AlAs(110) covered by CaSe(100) by ML-r2SCAN+rVV10 (remark: this method failed a lab check) => work of separation 0.4 J/m²